Output of a DFT surrogate for materials that may not exist (not first-principles results).

Q: What does ML-GGA-PBEsol give for V6ZnGe (space group P4/mmm)?
A: The ρ(300 K) is 101 μΩ cm.

Task: estimate the ML-r²SCAN result for ZrPtIn (space group P-62m).
Answer: ρ(300 K) 67 μΩ cm

Task: estimate the ML-r²SCAN+rVV10 with HSE06 band edges result for R-3 ZnPdF6(01-12) on I41/a CaWO4(112).
Answer: barrier height for holes going from ZnPdF6 to CaWO4 -1.69 eV

Task: estimate the ML-r²SCAN with HSE06 band edges result for the Va_{O} defect in C15H20N2O2 (space group C2) (remark: further charges may be stable).
Answer: (+1/0) CTL above the VBM 1.13 eV

Task: estimate the ML-r²SCAN result for the Fe3Sr2 (0001) surface (space group R-3m).
Answer: electron work function 2.87 eV

Task: estimate the ML-r²SCAN result for Ba2In2O5 (space group Pnma).
Answer: r2SCAN electronic dielectric constant 4.18

Task: estimate the ML-r²SCAN result for La6NiGa2 (space group P-62m).
Answer: plasma energy ħω_p 2.21 eV

Q: What does ML-r²SCAN give for PrPdIn5 (space group P4/mmm)?
A: The plasma energy ħω_p is 5.32 eV.

Task: estimate the ML-r²SCAN+rVV10 result for amorphous strontium zirconium oxynitride (Zr/(Sr+Zr) = 0.36, N/(N+O) = 0.3) (remark: a learned potential made the glass).
Answer: volumetric mass density 4.69 g/cm³

Task: estimate the ML-r²SCAN+rVV10 with HSE06 band edges result for a face-centered cubic Th(100) contact on cubic Ge(111) (remark: this method failed a lab check).
Answer: n-type barrier height 0.51 eV

Q: What does ML-r²SCAN give for S8AuGa2 (space group C2/m)?
A: The G is 10.5 GPa.

Q: What does ML-r²SCAN+U give for Fe2Cu2O5 (space group C2/m)?
A: The ΔHf is -1.21 eV per atom.